Machine-learning estimates, not calculations

Q: What does ML-predicted r²SCAN+rVV10 give for a P4/mmm NbIr(101)/I4/mcm Nb₅Si₃(101) junction?
A: The work of separation is 4.6 J/m².

Q: What does ML-predicted r²SCAN+rVV10 give for a P6₃/mmc V₂GaC(101̄0)/Im3̄m V(110) junction?
A: The work of separation is 3.99 J/m².

Task: estimate the ML-predicted r²SCAN+rVV10 result for Fm-3m CaO(100) on I41/a BaMoO4(001).
Answer: work of separation 0.54 J/m²

Q: What does ML-predicted r²SCAN+rVV10 give for a Fm3̄m Cu(110)/Fm3̄m Li₂S(111) junction (remark: this method failed a lab check: work of separation)?
A: The work of separation is 1.15 J/m².

Q: What does ML-predicted r²SCAN+rVV10 give for Fm-3m LaSe(100) on F-43m NdPdBi(100) (remark: this method failed a lab check: work of separation)?
A: The work of separation is 1.17 J/m².

Q: What does ML-predicted r²SCAN+rVV10 give for I-42d MgGeP2(001) on P-4m2 Si3Ge(110) [diamond structure (100)]?
A: The work of separation is 2.24 J/m².

Task: estimate the ML-predicted r²SCAN+rVV10 result for a Pm3̄m MgPd(111)/Pmmn Cu₃Sn(021) junction.
Answer: work of separation 2.58 J/m²

Task: estimate the ML-predicted r²SCAN+rVV10 result for a Fm3̄m LaSe(100)/P4₂/mnm TaO₂(100) junction.
Answer: work of separation 1.12 J/m²